According to ML-r²SCAN+rVV10, F-43m ZnTe(110) on Fd-3m LaRu2(100) (remark: this method failed a lab check) has a work of separation per unit area of 1.92 J/m^2.
At the ML-r²SCAN+rVV10 level, a film of hexagonal Zn(0001) on cubic SnTe(100) (remark: this method failed a lab check) shows a work of separation per unit area of 0.62 J/m^2.
According to ML-r²SCAN+rVV10, Fm-3m LiF(100) on I41/amd YVO4(110) (remark: this method failed a lab check) has a work of separation per unit area of 0.55 J/m^2.
According to ML-r²SCAN+rVV10, a film of cubic GaSb(110) on monoclinic TiS3(10-1), fit 2 (remark: this method failed a lab check) has a work of separation per unit area of 0.36 J/m^2.
According to ML-r²SCAN+rVV10, a film of orthorhombic ZrGe2(010) on rhombohedral Bi2Te2Se(0001) (remark: this method failed a lab check) has a work of separation per unit area of 1.10 J/m^2.
At the ML-r²SCAN+rVV10 level, a film of orthorhombic BaSi2O5(100) on trigonal SiO2(10-11), fit 2 (remark: this method failed a lab check) shows a work of separation per unit area of 1.34 J/m^2.
At the ML-r²SCAN+rVV10 level, a film of hexagonal NbN(10-11) on cubic GaSb(100) (remark: this method failed a lab check) shows a work of separation per unit area of 2.71 J/m^2.
At the ML-r²SCAN+rVV10 level, I4/mmm Na2HgO2(110) on Pnna GeAsSe(001) (remark: this method failed a lab check) shows a work of separation per unit area of 0.29 J/m^2.